Rough figures, taken from calculations and perturbed at random

Within approximate hybrid DFT (HSE06), S_{i} diffusion in fluorite-type calcium fluoride (q = +2) is found to have an energy barrier for three-dimensional migration of 1.46 eV.
Within approximate DFT (r2SCAN), Pt migration by the interstitial mechanism in ZnO in P63mc (wurtzite, charge 0) is found to have a migration barrier within the (0 0 1) plane of 1.18 eV.
Within approximate DFT (r2SCAN), the Cl–vacancy pair moving on the O sublattice in wurtzite beryllium oxide (q = +1) (remark: At the highest saddle the closed shell isn't the lowest electronic state) is found to have a migration barrier within the (0 0 1) plane of 4.76 eV.
Within approximate DFT (r2SCAN), Br_{i} diffusion in zinc-blende ZnTe (q = -1) is found to have an energy barrier for three-dimensional migration of 0.21 eV.
Within approximate DFT (r2SCAN), the Ni–vacancy pair moving on the Ta sublattice in rock-salt tantalum carbide is found to have an energy barrier for three-dimensional migration of 3.68 eV.
Within approximate DFT (r2SCAN), the N–vacancy pair moving on the As sublattice in zinc-blende gallium arsenide (q = +1) is found to have an energy barrier for three-dimensional migration of 2.49 eV.
Cl_{i} diffusion in hexagonal boron nitride (q = -1) was studied in approximate hybrid DFT (HSE06), where its migration barrier within the (0 0 1) plane equals 0.56 eV.
Within approximate DFT (r2SCAN), Cr migration by the interstitial mechanism in SnO2 in P42/mnm (rutile, charge +3, unpaired electrons: 3) (remark: By the program's test, r2SCAN's top is a crossing of two electronic states, and not a smooth saddle) is found to have a migration energy (Em) parallel to [0 0 1] of 1.28 eV.